Estimates for ideal, clean interfaces

At the ML-r2SCAN+rVV10 level, P4/mmm FePt (001) grown on R-3 Mo3Te4 (10-11) shows a work of interfacial separation of 1.77 J/m2.
According to ML-r2SCAN+rVV10, Fm-3m Ir2P (111) grown on Pm-3m AuZn (111) has a work of interfacial separation of 2.73 J/m2.
According to ML-r2SCAN+rVV10, Cmcm TiSi2(021) on I41/amd Sn(101) has a work of interfacial separation of 1.51 J/m2.
According to ML-r2SCAN+rVV10, Pm-3m YZn (110) grown on R-3m KLuS2 (0001) (remark: this method failed a lab check: work of separation) has a work of interfacial separation of 0.24 J/m2.
According to ML-r2SCAN+rVV10, I4/mmm WSi2(001) on P63/mmc MnSb(10-10) has a work of interfacial separation of 1.81 J/m2.
According to ML-r2SCAN+rVV10, P4/mmm CuAu (110) grown on P6/mmm MgB2 (10-11) has a work of interfacial separation of 2.36 J/m2.
At the ML-r2SCAN+rVV10 level, R-3m Bi4Se3 (0001) grown on Fm-3m ThN (110) shows a work of interfacial separation of 2 J/m2.
At the ML-r2SCAN+rVV10 level, Cmcm HfGe2 (001) grown on I4/mmm Hf3Te2 (001) shows a work of interfacial separation of 0.68 J/m2.
According to ML-r2SCAN+rVV10, a Cd (0001)/fluorite-type ThO2 (110) stack (remark: this method failed a lab check: a work of adhesion's change between two substrates) has a work of separation (WoS) of 0.68 J/m2.
At the ML-r2SCAN+rVV10 level, Pm-3m TbMg (111) grown on P63/mmc Tm (10-10) shows a work of interfacial separation of 2.18 J/m2.
According to ML-r2SCAN+rVV10, Fm-3m PtIn2 (111) grown on P63/mmc Ti2GaN (0001) has a work of interfacial separation of 3.09 J/m2.
At the ML-r2SCAN+rVV10 level, Fm-3m Ag (110) grown on Cmc21 MoP2 (010) shows a work of interfacial separation of 1.48 J/m2.
At the ML-r2SCAN+rVV10 level, Fm-3m NiSi2 (111) grown on Pm-3m Sc3InN (100) shows a work of interfacial separation of 2.77 J/m2.
At the ML-r2SCAN+rVV10 level, Immm V3B4(001) on P-62m CaAgAs(10-10) (remark: this method failed a lab check: work of separation) shows a work of interfacial separation of 2.81 J/m2.
According to ML-r2SCAN+rVV10, Pm-3m YPd3 (111) grown on P-6m2 TaN (10-10) has a work of interfacial separation of 2.17 J/m2.
According to ML-r2SCAN+rVV10, a TiAl (101)/anti-anatase-type Mo2N (100) stack (remark: this method has passed no lab check, and failed one on pairs that react) has a work of separation (WoS) of 3.75 J/m2.
At the ML-r2SCAN+rVV10 level, Pnma PdSi (101) grown on Fm-3m Co (111) shows a work of interfacial separation of 3.47 J/m2.
At the ML-r2SCAN+rVV10 level, Pm-3m ErMg (111) grown on P63/mmc SrAgP (0001) (remark: this method failed a lab check: work of separation) shows a work of interfacial separation of 2.19 J/m2.
At the ML-r2SCAN+rVV10 level, P63/mmc Zr (10-10) grown on Pm-3m LaSn3 (100) shows a work of interfacial separation of 2.86 J/m2.
At the ML-r2SCAN+rVV10 level, I4/mcm Ta2Si(112) on P4/mbm Ta3B2(110) shows a work of interfacial separation of 5.01 J/m2.
According to ML-r2SCAN+rVV10, R-3m Ba2NF (0001) grown on I41/amd YPO4 (100) has a work of interfacial separation of 0.96 J/m2.
At the ML-r2SCAN+rVV10 level, a CuAu (101)/CuAl2-type Mo2B (101) stack (remark: this method has passed no lab check, and failed one on pairs that react) shows a work of separation (WoS) of 3.41 J/m2.
According to ML-r2SCAN+rVV10, Fm-3m LaH2(111) on Pm-3n Mo3Ga(111) has a work of interfacial separation of 2.79 J/m2.
At the ML-r2SCAN+rVV10 level, Cmcm DyCl3 (001) grown on P-3m1 SrZn2P2 (0001) shows a work of interfacial separation of 0.27 J/m2.